Predictions of a model fitted to DFT for possibly hypothetical materials:

When AuGaZrO4 (No. 157) is calculated with ML-r2SCAN meta-GGA, the ε_inf is 5.39.
When C18H15NO3 (No. 1) is calculated with ML-r²SCAN+U and HSE06, the static dielectric constant is 3.76.
When ScMg2Au3 (P4/mmm) is calculated with ML-r2SCAN meta-GGA, the estimated band gap is 0.00 eV.
When a (105)-oriented surface of CaMn2GaGe (No. 107) is calculated with ML-r2SCAN meta-GGA, the E_surf is 1.16 J m⁻².
When the junction between β-Al0.25Ga1.75O3 and β-Al1.25In0.25Ga0.5O3 grown on β-AlGaO3(−201) is calculated with an ML model of a dielectric-dependent hybrid + SOC (remark: this method failed a lab check), the band offset CBM(β-Al1.25In0.25Ga0.5O3) − CBM(β-Al0.25Ga1.75O3) is 0.57 eV.
We ran ML-r²SCAN with HSE06 band edges on NiP on GaSb(110) (remark: this method failed a lab check) and found that its Schottky barrier Φn is 0.35 eV.
We ran ML-HSE06 on a learned potential's paths on O vacancy migration in GeZrO4 (No. 115) (ion charge: -2, path: the easiest) and found that its activation barrier for hopping is 0.86 eV.
When Li3MoO3N (Pmn21) is calculated with ML-HSE06 hybrid DFT, the ε_inf is 3.17.